All results below come from a machine-learned surrogate that estimates what the named method would give; none is a calculation or measurement. Some random noise has been added.

For one tellurium atom in place of a host Si atom at the interface of Si(001) with an overlayer of YH₂ (remark: an idealized interface), the dopant segregation energy (best interface site relative to the semiconductor interior, negative if the interface is preferred) at the surrogate r2SCAN meta-GGA level of theory is -2.43 eV.
Property: E<sub>bind</sub> (positive = bound) for neutral pair from neutral constituents; system: Be on Ge's site next to interstitial O in diamond-cubic Ge (Fd-3m); surrogate HSE06 hybrid DFT value: 1.2 eV.
The value we adopt for the surrogate r2SCAN meta-GGA interfacial work of separation (both surfaces relaxed, impurity retained by the one that binds it more strongly) of TiAl(101) on Hf-terminated orthorhombic perovskite-type SrHfO₃(101) with 1.2e15 atoms/cm² of boron between them (remark: not checked against measurements) is 1.3 J m-2.
For the Fe(110)/Co2Si-type Ni₂Si(210) interface after the addition of sulfur impurities at 8.1e14 cm⁻² (remark: this method has passed no lab check, and failed one on pairs that react), the relaxed separation work expected from surrogate r2SCAN+rVV10 is 1.29 J m-2.
For an extra carbon atom between lattice sites at an interface site in the CaSi/Si(110) stack (remark: an idealized interface), we find the surrogate r2SCAN meta-GGA interface segregation energy (referenced to the dopant inside the semiconductor, negative if the best interface site attracts it) to be -1.33 eV.
In this work, the interfacial dopant segregation energy for a single manganese interstitial located at the Si(111)/PdCu₃ (relaxed from COD 5910109) boundary (remark: an idealized interface) at the surrogate r2SCAN meta-GGA level is about -1.65 eV.
Entry for carbon substituting for Si sitting between the YCu₅ film and the Si(001) surface (remark: an idealized interface): surrogate r2SCAN meta-GGA interface segregation energy (referenced to the dopant inside the semiconductor, negative if the best interface site attracts it) = -0.61 eV.
Turning to the interface between Ru(0001) and litharge-type PbO(001) containing 8.4 atoms/nm² of silicon (remark: this method failed a lab check: a work of adhesion's change between two substrates), the surrogate r2SCAN+rVV10 film-substrate work of separation (including relaxation, with the impurity remaining on the surface where it is more stable) amounts to 0.62 J m-2.
The energy of segregation (dopant at the optimal interface site minus dopant in the semiconductor) for boron occupying one Ge site sitting between the LaPb₃ film and the Ge(001) surface (remark: an idealized interface), according to surrogate r2SCAN meta-GGA, is -0.78 eV.
Method: surrogate r2SCAN meta-GGA; property: segregation energy (energy change on moving the dopant from inside the semiconductor to its most stable interface site); structure: the Au_i defect where Ir₂Si (Co2Si type) meets Si(110) (remark: an idealized interface); value: about -2.8 eV.
